ML-DFT (r2SCAN) predicts that rhombohedral Fe9Ni2Ir6Pb6 in R-3, no. 148 has a bulk modulus K of 129 GPa.
ML-r²SCAN+rVV10 with HSE06 band edges predicts that a FeRh(100) (Pm-3m)/AlN(10-10) (P6_3mc) Schottky contact (remark: this method failed a lab check) has a barrier height Φ_Bn of 3.09 eV.
ML-DFT (r2SCAN) predicts that rhombohedral Lu3Ir5 in R-3m, no. 166 has an electron-phonon resistivity at 300 K of 86 μΩ·cm.
ML-HSE06+D3 predicts that trigonal SrBr2 (strontium bromide) in P-3m1, no. 164 has an estimated energy band gap of 5.66 eV.
ML-r²SCAN with HSE06 band edges gives substitutional O on the Se site in cubic MgSe2 in Pa-3, no. 205 (remark: further charges may be stable) a (0/-) charge transition level above the VBM of 1.20 eV.
ML-DFT (r2SCAN) predicts that monoclinic Ga2Ge2O7 in C2/c, no. 15 has a hole effective mass m_p* of 5.0 mₑ.
ML-hybrid DFT (HSE06) gives CsCa2Ga4H2S11 in P-1 an estimated energy band gap of 3.22 eV.
ML-hybrid DFT (HSE06) gives interstitial H in monoclinic Sr(SCN)2 (strontium thiocyanate) in C2/c, no. 15 (remark: further charges may be stable) a (0/-) charge transition level above the VBM of 2.67 eV.
ML-DFT (r2SCAN) predicts that monoclinic Ni2CuSi2 in C2/m, no. 12 has a Drude plasma energy ħΩ_p of 5.12 eV.
ML-DFT (r2SCAN) predicts that hexagonal La3BeInS7 in P6_3, no. 173 (remark: without LO-TO splitting) has a maximum zone-center phonon frequency (no LO-TO splitting) of 501 cm⁻¹.
ML-DFT (r2SCAN) predicts that the (101) surface of orthorhombic TmCuSnTe2 in Pnma, no. 62 (remark: 4f levels left out) has a valence band maximum below the vacuum level of 4.40 eV.
an ML model of the study of adsorption in HSE06+D4 (starting from r²SCAN's structures) gives the (112) surface of orthorhombic GdSrIn2 in Cmcm, no. 63 a ΔE_O* (HSE06+D4) of -2.27 eV.
ML-r²SCAN+rVV10 gives rhombohedral TlIrCl6 in R-3m, no. 166 a formation energy of -0.76 eV/atom.
ML-DFT (r2SCAN) predicts that the (111) surface of Sb5Cu2Ga in P4/mmm has a work function φ of 4.46 eV.
ML-r²SCAN+rVV10 gives amorphous Zr35B33Hf32 oxide (remark: a learned potential made the glass) a Young's modulus (Y) of 115 GPa.
ML-r²SCAN+rVV10 predicts that non-crystalline Ge6Sb21Se73 (remark: a learned potential made the glass) has a Young's modulus (Y) of 17.0 GPa.
ML-r²SCAN+rVV10 predicts that BaTaNbS6 in P3 has a CBM effective mass of 2.02 mₑ.
ML-r²SCAN+U predicts that KBa(SO4)2 in P-3 has a CBM effective mass of 10.3 mₑ.
ML-HSEsol gives EuSnSbP in I212121 a static dielectric constant κ of 20.5.
ML-r²SCAN+rVV10 gives amorphous Ge23Sb8Se57S12 (remark: a learned potential made the glass) a Young's modulus (Y) of 14.9 GPa.
ML-r²SCAN with HSE06 band edges predicts that substitutional Mn on the Mg site in orthorhombic MgSiP2 (magnesium silicon phosphide) in Pna2_1, no. 33 (remark: further charges may be stable) has a (+/0) charge transition level above the VBM of 0.08 eV.
ML-r²SCAN0 gives triclinic Ca6Al4WO15 in P-1, no. 2 an optical permittivity ε_opt of 3.28.
ML-r²SCAN+rVV10 predicts that non-crystalline ZrOxNy (N/(N+O) = 0.05) (remark: a learned potential made the glass) has a Young's modulus (Y) of 142 GPa.
ML-r²SCAN+rVV10 predicts that non-crystalline Ge47S5Se29Si19 (remark: a learned potential made the glass) has a Young's modulus (Y) of 52.2 GPa.